Surrogate-model predictions

Ni₃Se₂ (10-11) deposited on Sr₂Nb₂O₇ (010) was studied in estimated r2SCAN+rVV10 (remark: this method failed a lab check: work of separation), where its interface separation energy equals 0.44 J/m^2.

Within estimated r2SCAN+rVV10, Li₂S (111) deposited on Ge₂As₂Te₅ (0001) is found to have an interface separation energy of 0.35 J/m^2.

Nb₄N₅ (100) deposited on fcc Co (110) was studied in estimated r2SCAN+rVV10, where its interface separation energy equals 2.84 J/m^2.

I4/mmm ZrAl3(001) on P4/mmm MnPt(101) was studied in estimated r2SCAN+rVV10, where its interface separation energy equals 3.44 J/m^2.

Within estimated r2SCAN+rVV10, Fe₂B (001) deposited on BaPd (010) is found to have an interface separation energy of 1.43 J/m^2.

Within estimated r2SCAN+rVV10, NaH (100) deposited on NdNbO₄ (010) is found to have an interface separation energy of 0.57 J/m^2.

P-6m2 ZrTe(11-20) on Fm-3m Li2O(111) was studied in estimated r2SCAN+rVV10 (remark: this method failed a lab check: work of separation), where its interface separation energy equals 0.55 J/m^2.

Within estimated r2SCAN+rVV10, Fm-3m Rh2P(110) on Pnnm CrB4(100) is found to have an interface separation energy of 3.65 J/m^2.